Within ML-DFT-HSE06, tetragonal HfOTe [P4/nmm, tetragonal] (remark: without LO-TO splitting) is found to have a highest optical phonon frequency at Γ of 582 1/cm.